Machine-learning estimates, not calculations

Task: estimate the ML-hybrid DFT (HSE06) result for silicon substituting for hafnium next to manganese at an interstitial site (Si_Hf–Mn_i) in polar orthorhombic HfO2 [#29] (remark: shallow levels aren't counted).
Answer: (+/2+) thermodynamic transition level above the valence band edge 2.92 eV

Q: What does ML-predicted DFT (r2SCAN) give for tungsten hopping between interstitial positions in cubic SiC [#216] (3C, q=+4)?
A: The migration barrier is 2.81 eV.

Task: estimate the estimated hybrid DFT (HSE06) result for silver substituting for tungsten next to nitrogen at an interstitial site (Ag_W–N_i) in 2H-WSe2 (remark: shallow levels aren't counted).
Answer: donor ionization energy (0/+) 1.34 eV

Q: What does ML-estimated hybrid DFT (HSE06) give for nitrogen substituting for oxygen next to chlorine at an interstitial site (N_O–Cl_i) in beta-Ga2O3 [#12]?
A: The association energy (positive = bound) for N_O (q = 0) + Cl_i (q = +1) ⇌ (N_O-Cl_i) (q = +1) is 0.53 eV.

Q: What does ML-DFT (r2SCAN) give for manganese hopping between interstitial positions in ZnO (zinc oxide) (q=+3)?
A: The migration barrier is 0.88 eV.

Q: What does ML-estimated hybrid DFT (HSE06) give for Sb on Cu's site next to interstitial Ni in Cu2O [Pn-3m] (remark: shallow levels aren't counted)?
A: The donor ionization energy (0/+) is 0.84 eV.

Task: estimate the ML-predicted DFT (r2SCAN) result for selenium hopping between interstitial positions in cubic BAs [#216] (zinc-blende, q=-2).
Answer: migration barrier 1.67 eV

Task: estimate the surrogate hybrid DFT (HSE06) result for chlorine substituting for nitrogen next to strontium substituting for aluminum (Cl_N–Sr_Al) in AlN (aluminum nitride) (remark: shallow levels aren't counted).
Answer: donor ionization energy (0/+) 0.39 eV

Q: What does surrogate hybrid DFT (HSE06) give for Al on Si's site next to Y on Si's site in HfSiO4 [I41/amd]?
A: The association energy (positive = bound) for neutral defects is 0.62 eV.

Task: estimate the surrogate hybrid DFT (HSE06) result for beryllium substituting for boron next to indium substituting for boron (Be_B–In_B) in cubic BN.
Answer: association energy (positive = bound) for EF at the VBM 1.01 eV

Task: estimate the ML-predicted hybrid DFT (HSE06) result for an aluminum divacancy (v_Al–v_Al) in alpha-Al2O3 [#167].
Answer: association energy (positive = bound) for v_Al (q = -2) + v_Al (q = -1) ⇌ (v_Al-v_Al) (q = -3) 0.58 eV

Q: What does estimated hybrid DFT (HSE06) give for Zn on Ge's site next to interstitial H in diamond-cubic Ge [Fd-3m]?
A: The association energy (positive = bound) for EF at the CBM is 0.5 eV.

Task: estimate the ML-predicted hybrid DFT (HSE06) result for oxygen substituting for nitrogen next to carbon at an interstitial site (O_N–C_i) in β-Si3N4 (remark: shallow levels aren't counted).
Answer: (0/+) thermodynamic transition level above the valence band edge 2.21 eV

Q: What does estimated DFT (r2SCAN) give for bromine hopping between interstitial positions in rhombohedral YOF [#166] (rhombohedral, q=-1)?
A: The migration barrier is 1.18 eV.

Q: What does ML-predicted hybrid DFT (HSE06) give for gallium substituting for calcium next to tantalum substituting for calcium (Ga_Ca–Ta_Ca) in cubic CaF2 (calcium fluoride) [#225] (remark: shallow levels aren't counted)?
A: The (3-/2-) thermodynamic transition level above the valence band edge is 9.24 eV.

Q: What does surrogate hybrid DFT (HSE06) give for fluorine substituting for nitrogen next to strontium substituting for gallium (F_N–Sr_Ga) in GaN (gallium nitride)?
A: The association energy (positive = bound) for neutral defects is 3.52 eV.

Task: estimate the surrogate hybrid DFT (HSE06) result for chlorine substituting for oxygen next to titanium substituting for beryllium (Cl_O–Ti_Be) in alpha-BeO.
Answer: association energy (positive = bound) for Cl_O (q = +1) + Ti_Be (q = -1) ⇌ (Cl_O-Ti_Be) (q = 0) 1.98 eV

Q: What does ML-predicted hybrid DFT (HSE06) give for interstitial Na next to interstitial Na in diamond cubic Si [Fd-3m] (remark: shallow levels aren't counted)?
A: The (0/2+) thermodynamic transition level above the valence band edge is 0.98 eV.

Q: What does estimated hybrid DFT (HSE06) give for lithium substituting for hafnium next to lutetium substituting for hafnium (Li_Hf–Lu_Hf) in monoclinic HfZrO4 (hafnium zirconium oxide) [#7] (ordered alloy) (remark: shallow levels aren't counted)?
A: The (4-/2-) thermodynamic transition level below the conduction band edge is 3.67 eV.

Q: What does surrogate hybrid DFT (HSE06) give for arsenic substituting for indium next to a missing phosphorus atom (As_In–v_P) in InP (indium phosphide)?
A: The association energy (positive = bound) for As_In (q = +1) + v_P (q = +1) ⇌ (As_In-v_P) (q = +2) is 0.69 eV.

Task: estimate the ML-estimated hybrid DFT (HSE06) result for gallium substituting for silicon next to palladium substituting for silicon (Ga_Si–Pd_Si) in zinc blende SiGe (ordered alloy).
Answer: association energy (positive = bound) for Ga_Si (q = -1) + Pd_Si (q = -1) ⇌ (Ga_Si-Pd_Si) (q = -2) -0.21 eV

Q: What does surrogate hybrid DFT (HSE06) give for a strontium antisite on the titanium site next to copper at an interstitial site (Sr_Ti–Cu_i) in tetragonal SrTiO3?
A: The association energy (positive = bound) for Sr_Ti (q = +1) + Cu_i (q = +2) ⇌ (Sr_Ti-Cu_i) (q = +3) is 0.06 eV.

Q: What does ML-hybrid DFT (HSE06) give for barium substituting for zirconium next to nitrogen substituting for oxygen (Ba_Zr–N_O) in monoclinic ZrO2?
A: The association energy (positive = bound) for neutral defects is 2.57 eV.

Q: What does estimated hybrid DFT (HSE06) give for magnesium substituting for tin next to a missing tin atom (Mg_Sn–v_Sn) in tetragonal rutile SnO2?
A: The association energy (positive = bound) for neutral defects is 2.12 eV.